Estimated by a model fitted to DFT

Rh (111)/scheelite-structured CaMoO₄ (001) was studied in estimated r2SCAN+rVV10 (remark: this method failed a lab check: a work of adhesion's change between two substrates), where its separation work equals 1 J m⁻².
a ScPt (110)/BaAg₂ (011) junction was studied in estimated r2SCAN+rVV10, where its ideal work of separation (W_sep) equals 1.5 J m⁻².
Pd (001)/orthorhombic perovskite-structured LaGaO₃ (100) was studied in estimated r2SCAN+rVV10 (remark: this method failed a lab check: a work of adhesion's change between two substrates), where its separation work equals 1.6 J m⁻².
Within estimated r2SCAN+rVV10, a PdCu₃ (100)/ZnSiN₂ (010) junction (remark: this method failed a lab check: work of separation) is found to have an ideal work of separation (W_sep) of 2.2 J m⁻².
a TaB₂ (0001)/LaGaO₃ (100) junction was studied in estimated r2SCAN+rVV10 (remark: this method failed a lab check: work of separation), where its ideal work of separation (W_sep) equals 2.9 J m⁻².
a SrPd₅ (101̄0)/WC (112̄0) junction was studied in estimated r2SCAN+rVV10, where its ideal work of separation (W_sep) equals 4 J m⁻².
Within estimated r2SCAN+rVV10, AgMg (110)/rhombohedral perovskite-structured LaAlO₃ (101̄0) (remark: this method failed a lab check: a work of adhesion's change between two substrates) is found to have a separation work of 0.9 J m⁻².
Within estimated r2SCAN+rVV10, a Ti₂AlN (0001)/Ni₂In₃ (011̄1) junction is found to have an ideal work of separation (W_sep) of 3.3 J m⁻².
Within estimated r2SCAN+rVV10, a PdAs₂ (111)/Ag₂BaS₂ (0001) junction (remark: this method failed a lab check: work of separation) is found to have an ideal work of separation (W_sep) of 1.2 J m⁻².
Within estimated r2SCAN+rVV10, P63/mmc ScTe(10-13) on I4/mmm Pt2Si(101) is found to have an ideal work of separation (W_sep) of 2.7 J m⁻².
a cubic ZnS (110)/Te₂O₅ (001) junction was studied in estimated r2SCAN+rVV10, where its ideal work of separation (W_sep) equals 0.8 J m⁻².
Within estimated r2SCAN+rVV10, C2/m NbAs2(001) on I41md NbAs(001) is found to have an ideal work of separation (W_sep) of 4 J m⁻².